Estimates for ideal, clean interfaces

Formula  Method  Remark  Separation work [J m⁻²]
PtSn(10$\bar{1}$0) (P6$_{3}$/mmc)/GaN(11$\bar{2}$0) (P6$_{3}$mc) junction  ML-r²SCAN+rVV10  this method failed a lab check: work of separation  1.4
PrCd(100) (Pm$\bar{3}$m)/CaCd$_{2}$Sb$_{2}$(0001) (P$\bar{3}$m1) junction  ML-r²SCAN+rVV10  this method failed a lab check: work of separation  1.7
CuAu(001) (P4/mmm)/Ta(110) (Im$\bar{3}$m) junction  ML-r²SCAN+rVV10  -  4.1
NdPt$_{2}$(110) (Fd$\bar{3}$m)/BaB$_{2}$Se$_{6}$(001) (Cmce) junction  ML-r²SCAN+rVV10  this method failed a lab check: work of separation  1.5
LaCu$_{2}$(10$\bar{1}$1) (P6/mmm)/LaH$_{2}$(110) (Fm$\bar{3}$m) junction  ML-r²SCAN+rVV10  -  1.4
R3m NiS(02-21) on Pm-3m TaIr3(100)  ML-r²SCAN+rVV10  -  3.5
P63/mmc Nb4AlC3(0001) on P63/mmc Zr(10-11)  ML-r²SCAN+rVV10  -  4
Fm-3m Rb2O(100) on R-3m NaErS2(0001)  ML-r²SCAN+rVV10  -  0.9